These calculated values have been blurred a little, so none is exact

formula  symmetry  case  method  remark  result
h-BN  P63/mmc  Mg on B's site next to a vacancy of B  approximate HSE06 hybrid DFT  Mg_B–v_B(-4) may not be converged; Mg_B–v_B can rearrange into a lower defect; v_B(-3) may not be converged; v_B can rearrange into a lower defect  binding energy (positive if they attract) (Mg_B(-1) + v_B(-3) → Mg_B–v_B(-4)) 0.32 eV
3C-silicon carbide  -  (Al_Si–B_C) defect complex  approximate HSE06 hybrid DFT  Al_Si(0) may not be converged  binding energy (positive if they attract) (Fermi level at the valence band's top) 0.98 eV
diamond cubic silicon  Fd-3m  (Zn_Si–Fe_i) defect complex  approximate HSE06 hybrid DFT  -  binding energy (positive if they attract) (Zn_Si(-2) + Fe_i(+1) → Zn_Si–Fe_i(-1)) 1.49 eV
diamond-cubic germanium  Fd-3m  (In_Ge–V_Ge) defect complex  approximate HSE06 hybrid DFT  -  transition level above valence band (-1/-2) -0.25 eV
α-quartz silicon dioxide  P3221  (Sn_Si–O_i) defect complex  approximate HSE06 hybrid DFT  -  binding energy (positive if they attract) (Fermi level at the conduction band's bottom) -0.45 eV
monoclinic hafnia  P21/c  (Sc_Hf–W_Hf) defect complex  approximate HSE06 hybrid DFT  -  binding energy (positive if they attract) (Fermi level at mid-gap) 0.64 eV
hafnon (hafnium orthosilicate)  -  (Ti_Hf–V_O) defect complex  approximate HSE06 hybrid DFT  -  binding energy (positive if they attract) (Fermi level at mid-gap) 0.45 eV
w-aluminum nitride  -  (C_N–Ca_Al) defect complex  approximate HSE06 hybrid DFT  -  binding energy (positive if they attract) (between neutral defects) 0.99 eV
cubic yttria  Ia-3  (F_O–V_O) defect complex  approximate HSE06 hybrid DFT  -  binding energy (positive if they attract) (F_O(0) + v_O(0) → F_O–v_O(0)) -0.2 eV
zincblende gallium(III) arsenide  -  (Cu_Ga–V_As) defect complex  approximate HSE06 hybrid DFT  v_As can rearrange into a lower defect  binding energy (positive if they attract) (Cu_Ga(0) + v_As(+1) → Cu_Ga–v_As(+1)) 1.64 eV
β-gallium(III) oxide  C2/m  (Al_Ga–C_O) defect complex  approximate HSE06 hybrid DFT  Al_Ga–C_O(+4) has rearranged away from the named sites; Al_Ga–C_O(+2) has rearranged away from the named sites; the host may rearrange around Al_Ga–C_O(+2)  transition level above valence band (+4/+2) 2.77 eV
monoclinic zirconium dioxide  -  interstitial Cu (Cu_i) diffusion, q=+1  approximate r2SCAN meta-GGA  -  migration barrier (within the (1 0 0) plane) 2.02 eV
wurtzite GaN  P63mc  As on N's site next to Si on Ga's site  approximate HSE06 hybrid DFT  -  binding energy (positive if they attract) (Fermi level at mid-gap) 0.17 eV
HfZrO4  Pc  La on Zr's site next to Ta on Hf's site, an ordered alloy  approximate HSE06 hybrid DFT  some electrons of La_Zr–Ta_Hf(-4) may be the host's own  transition level above valence band (-1/-4) 5.92 eV
alpha-aluminum oxide  R-3c  (Ga_Al–Ti_Al) defect complex  approximate HSE06 hybrid DFT  -  binding energy (positive if they attract) (Ga_Al(0) + Ti_Al(0) → Ga_Al–Ti_Al(0)) 0.44 eV
rocksalt magnesia  -  F_O  approximate HSE06 hybrid DFT  at or just beyond a band edge in HSE06  transition level above valence band (+1/-1) 7.06 eV